formula & space group & case & method & remark & (1+/0) donor level above the valence band [eV] \\
\hline
Er2HfS5 & Pnma & Cl on S's site & ML-hybrid DFT (HSE06) & further charges may be stable; 4f levels left out & 2.05 \\
Tl$_4$In$_3$AlS$_8$ & Cc & substitutional Co on the Al site ($\mathrm{Co_{Al}}$) & ML-r2SCAN+rVV10 with HSE06 band edges & further charges may be stable & 0.24 \\